ML estimates for possibly hypothetical materials (not simulated directly):

formula; space group; case; functional; remark; (-1/0) thermodynamic transition level below the conduction band edge [eV]
anti-K2NiF4-type Bi2Ca4O; -; lithium atom occupying a calcium lattice site; ML-HSE06; further charges may be stable; 1.4
majindeite (Mo3Mg2O8); -; niobium atom occupying a molybdenum lattice site; ML-r2SCAN with HSE06 band edges; further charges may be stable; 0.9
CdSe; F-43m; N on Se's site; ML-HSE06; further charges may be stable; 1.3
Ag2GeTeS2; Imm2; chlorine atom occupying a sulfur lattice site; ML-r2SCAN+rVV10 with HSE06 band edges; further charges may be stable; 0.3
GaP; P63mc; Mg on Ga's site; ML-HSE06; further charges may be stable; 2.1
In3GaN4; Pmn2_1; nitrogen-on-indium antisite; ML-r2SCAN with HSE06 band edges; further charges may be stable; 0.0
AuAgF4; I4/mcm; oxygen atom occupying a fluorine lattice site; ML-r2SCAN with HSE06 band edges; further charges may be stable; 0.6
Ti4La2O11; C2/c; missing titanium atom; ML-r2SCAN with HSE06 band edges; further charges may be stable; 3.0